Estimates, from a fitted model

ML-estimated band gap [eV]:
aluminum gallium arsenide Al0.05Ga0.95As is 1.48
zinc aluminum gallium selenide ZnAlGaSe4 is 2.93
strontium magnesium tin sulfide SrMgSnS4 is 2.64
LiFe3P3O12 is 2.49
CsAg4ZrS4 is 2.03
sodium gallium sulfide NaGa5S8 is 3.40
CuSbS is 0.86
GaTe2Se6Cu is 1.14